Neural-network predictions for possibly hypothetical materials:

NaZr6Be3Zn3Te2As13 (P2) / ML-r²SCAN / largest shear thickness coupling k2: 1 %